We used a machine-learned model to estimate what the named method would give for every value below; these are not calculations or measurements. Some random noise has been added.

This section concerns the Cr(110)/Ta-ended tungsten carbide-type TaN(0001) interface after the addition of H impurities at 8.7e14 cm⁻² (remark: this method has passed no lab check, and failed one on pairs that react), whose impurity-modified work of separation in ML-r2SCAN+rVV10 is 3.5 J/m2.
With exchange and correlation described by ML-r2SCAN+rVV10, the relaxed adhesion energy (work per area to split the interface, minimized over which surface keeps the impurity) for a layer of W(110) on a substrate of orthorhombic perovskite-type CaZrO3(001) with C impurities at 5.4e14 cm⁻² sandwiched between them (remark: this method failed a lab check: a work of adhesion's change between two substrates) is about 1.7 J/m².
At the ML-r2SCAN level, the interfacial segregation energy for the Zr interstitial at the interface of BaSi6 on Si(001) (remark: an idealized interface) is about -1.1 eV.
Checked the ML-r2SCAN interface segregation energy (referenced to the dopant inside the semiconductor, negative if the best interface site attracts it) for a single Zn interstitial located at the SiGe(001)/HfMo2 boundary (remark: an idealized interface) and got -2.20 eV.
Checked the ML-r2SCAN segregation energy for the TaGe2/Ge(111) heterointerface hosting a single Ru interstitial (remark: an idealized interface) and got -2.75 eV.
Method: ML-HSE06; property: binding energy; structure: Zn on the Sn sublattice with the Cl_i defect as its nearest neighbour in SnO2 (remark: all defects neutral); value: 3.0 eV.
The ML-HSE06 data give the complex binding energy (sum of the two neutral formation energies minus that of the neutral pair) for Ti occupying one Al site immediately neighbouring Te substituting for O in θ-Al2O3 as about 0.0 eV.
For As substituting for F with C occupying one Ca site as its nearest neighbour in CaF2, the complex binding energy (sum of the two neutral formation energies minus that of the neutral pair) expected from ML-HSE06 is about 6.90 eV.
The ML-r2SCAN value of the interface segregation energy (referenced to the dopant inside the semiconductor, negative if the best interface site attracts it) for one Nb atom in an interstitial position at the interface of Ge(110) with an overlayer of NbGe2 (remark: an idealized interface) is -3.32 eV.
Evaluating the association energy (energy released on pairing, with all species neutral) for Br on a host lattice site as a nearest neighbour of Be on the Ge sublattice in Ge with ML-HSE06 gives 2.0 eV.
The table lists the ML-HSE06 defect-pair binding energy (all species neutral, positive for attraction) for the Sb-on-O substitution in the first coordination shell of the Ag interstitial in rutile GeO2 as 1.88 eV.
Method: ML-HSE06; property: vacancy-dopant cluster binding energy (amount by which the neutral cluster lies below all its isolated neutral parts); structure: a single AsGa2V defect in Ge; value: 2.6 eV.
Q: What is the ML-r2SCAN+rVV10 relaxed work of separation (impurity left on the energetically preferred surface) for V(110) on X1 oxyorthosilicate-type La2SiO5(-101) with B at a coverage of 0.17 ML trapped beneath the film (remark: this method failed a lab check: a work of adhesion's change between two substrates)? A: 1.7 J/m2.
